# Values estimated by a neural network

* YZrMnAl3 (P63mc): ML-DFT (r2SCAN) largest sphere-integrated spin magnetic moment 3.6 Bohr magnetons
* Sc6PtSn5 (Cmmm): ML-DFT (r2SCAN) universal elastic anisotropy index 1.4
* RbSiBO4 (Pna21): ML-DFT (r2SCAN) atomization energy per atom 6.0 eV per atom
* Hf3TiSi4 (Pm): ML-DFT (PBEsol) ρ 9.0 g cm⁻³
* Y12Ga4Ge3B2 (P63/m): ML-r2SCAN+rVV10 atomization energy per atom 4.9 eV per atom
* NaGa2Hf2N5 (P3m1), sodium antisite on the nitrogen site, at the chemical potential limit most favorable to the defect: ML-r2SCAN with HSE06 band edges (remark: further charges may be stable) energy of formation for net charge +1 with the electron chemical potential at the VBM 2.8 eV
* V3AsO9 (Cc): ML-DFT (r2SCAN) shear-wave speed c_s 1.9 km/s
* Ca12Te4Se7O (C2/m), T/K = 300: ML-r2SCAN+rVV10 median lifetime of heat-carrying phonons 14 ps
* Ba2Ga6InAl (C2/m): ML-DFT (r2SCAN) energy of the lowest plasmon mode 12 eV
* C5H14F2N2O3Pt (P-1): ML-r2SCAN + SOC r2SCAN+SOC band gap 3.1 eV
* La2IrO4 (P21/c): ML-r2SCAN+U magnetization M 0.00 μB per atom
* Sr4Mg5Te4Se4 (Amm2): ML-DFT (PBEsol) Young modulus 53 GPa
* Ca4Ga6O12Se (I-43m), T/K = 300: ML-DFT (r2SCAN) 4ph percentage of the scattering rate of heat-carrying modes 20
* Zr3Mg7Ni2 (R-3m): ML-DFT (r2SCAN) spin polarisation at the Fermi level -4 %
* Ti6NbAl5Ga3C2 (P-4m2): ML-DFT (r2SCAN) hyperbolic window width 0.00 eV
* YCoB4 (P321): ML-DFT (r2SCAN) universal elastic anisotropy index 0.13
* K(XeF2)3(AsF6) (P21): ML-r2SCAN+rVV10 shifted to the HSE06 gap 589 nm birefringence 0.17
* Y2Zn4Al3 (Cmce): ML-DFT (r2SCAN) hyperbolic window width 0.00 eV
* HfCu9Na3 (C2/m): ML-DFT (r2SCAN) estimated SOC-corrected band gap 0.0 eV
* Sc3BiO3 (C2/m): ML-DFT (r2SCAN) T_D derived from the average phonon frequency 533 K
* KCaInF6 (P-31c): ML-DFT (r2SCAN) hole effective mass in the ab plane 28 mₑ
* ZrPd2O6 (C2/c), fluorine replacing oxygen, at the chemical potential limit most favorable to the defect: ML-r2SCAN with HSE06 band edges (remark: further charges may be stable) energy of formation for net charge 0 with the electron chemical potential at the VBM 1.0 eV
* Ca4Th3NpN8 (P-1): ML-r2SCAN shifted to the HSE06 gap 589 nm birefringence 0.4
* Rb2LiLaSb2 (Cm): ML-hybrid DFT (HSE06) estimated SOC-corrected band gap 1.3 eV
* RbDyP2O7 (P21/c): ML-DFT (r2SCAN) Poisson's ratio 0.22
* BaGeGa (P-6m2): ML-DFT (r2SCAN) energy of the lowest plasmon mode 11 eV
* La3Bi4Pt3W5 (P-62m): ML-DFT (r2SCAN) maximum plasma frequency 2.6 eV
* Rb2Pt3S4 (Fmmm): ML-r2SCAN+rVV10 average volume per atom 25 Å3/atom
* Mg3WCr4 (P4/mmm): ML-DFT (r2SCAN) Im(ε) at 633 nm 26
* In2SnAg (Pmmn): ML-r2SCAN+rVV10 ρλ product along the best axis 10 ×10⁻¹⁶ Ω m²
* Sb2S3 (antimony trisulfide) (Pnma), oxygen replacing sulfur, at the chemical potential limit most favorable to the defect: ML-r2SCAN+rVV10 with HSE06 band edges (remark: further charges may be stable) energy of formation for net charge +2 with the electron chemical potential at the VBM 0.3 eV
* CdSnHg2I6Br2 (P-31m): ML-r2SCAN+rVV10 shifted to the HSE06 gap optical absorption coefficient for vertical transitions at a wavelength of 589 nm 0 per μm